Every entry in this file is a machine-learned estimate of what the listed functional would return, not a calculated or measured result. Some random noise has been added.

Evaluating the relaxed work of adhesion for an overlayer of iridium (111) on scheelite-structured calcium tungstate (001) with C at 1/2 monolayer coverage at the buried interface (remark: not checked against measurements) with surrogate r²SCAN gives 0.0 J/m².
The surrogate r²SCAN result for the work of separation (relaxed, with the impurity staying on whichever surface gives the lower energy) of tin (100) bonded to litharge-structured tin monoxide (001) with 1.2e15 Si atoms per square centimetre in between (remark: not checked against measurements) is 0.4 J/m².
For the interface between tungsten (110) and B-terminated CuAl2-structured ditungsten boride (001) containing Si at 1 monolayer coverage (remark: not checked against measurements), surrogate r²SCAN gives the relaxed film-substrate work of separation as 2.5 J/m².
The surrogate HSE06 value of the binding energy (positive if they attract) (between neutral defects) for Mo on Si's site next to interstitial Li in diamond cubic Si (Fd-3m) is 1.9 eV.
